Surrogate-model predictions

## ZrO2 in P21/c, S migration by the interstitial mechanism, monoclinic, charge 0
surrogate r2SCAN results
hopping barrier for long-range diffusion: 1.8 eV